Estimated by a model fitted to DFT

α-Al2O3, nearest-neighbour configuration of Zr occupying one Al site and the Re-on-Al substitution
functional: ML-HSE06
remark: shallow levels aren't counted
ε(+3/+2) referenced to the valence band edge: 2.45 eV

tetragonal GeO2, F on O's site next to Ta on Ge's site
functional: ML-estimated HSE06
binding energy (positive if they attract) (F_O(+1) + Ta_Ge(+1) + 2 e⁻ → F_O–Ta_Ge(0)): -0.28 eV

β-Ga2O3 (space group C2/m), C on Ga's site next to Si on Ga's site
functional: estimated HSE06
remark: shallow levels aren't counted
(+2/0) level measured from the valence band maximum: 4.07 eV

hexagonal La2O3, interstitial Cl atom [+1]
functional: ML-r2SCAN
energy barrier for diffusion (excluding formation): 1.13 eV

4H-SiC (space group P63mc), complex of Ga at a site normally held by Si and the Sc-on-C substitution at nearest-neighbour separation
functional: ML-HSE06
remark: shallow levels aren't counted
+2/+1 level relative to the VBM: 0.12 eV

Y2O3, Li_Y with a neighbouring V_Y in the -5 charge state, bixbyite
functional: ML-r2SCAN
migration barrier: 1.89 eV

wurtzite AlN, complex of substitutional manganese on the aluminum sublattice and a V_N vacancy
functional: ML-estimated HSE06
charge-conserving binding energy for Mn_Al(-1) + v_N(-1) → Mn_Al–v_N(-2): 1.08 eV

zinc-blende AlAs, nearest-neighbor pair of Cl on the As site and C substituting for Al
functional: ML-HSE06
remark: shallow levels aren't counted
energy of the +1/0 transition above the valence band top: 1.52 eV